Surrogate-model predictions for possibly hypothetical materials (not simulated directly):

Formula & Symmetry & Functional & Remark & Result \\
\hline
SrZn2O3 & Immm & ML-r²SCAN+U and HSE06 & - & highest polar longitudinal frequency 634 cm-1 \\
Ba2CrGaI2O12 & I-4m2, no. 119 & ML-r2SCAN meta-GGA & - & widest phonon gap 69 cm-1 \\
Sr2PaGa3O9 & Cmc2_1, no. 36 & ML-r2SCAN meta-GGA & - & mean longitudinal polar phonon 54 meV \\
DyGeO3Br & C2/m, no. 12 & ML-r2SCAN meta-GGA & 4f levels left out & gap slope with pressure 52 meV/GPa \\
AsO2 & I4/mmm & ML-r²SCAN with spin–orbit coupling & - & valence spin splitting 0.0 meV \\
Sc4IrCu2Ag & R-3m, no. 166 & ML-r2SCAN meta-GGA & - & elastic constant (C44) 39 GPa \\
Li2FeO2 & Immm, no. 71 & ML-r²SCAN+U & - & largest atomic moment 3.4 μB \\
Rb2BaHg2Se4 & C2/m, no. 12 & ML-HSE06 hybrid DFT & - & estimated least direct gap 1.6 eV \\